lithium hexafluoroplumbate(IV) in P4₂/mnm, tetragonal (T = 300 K) was studied in ML-r²SCAN, where its isotopically pure κph equals 1.94 W/(m K).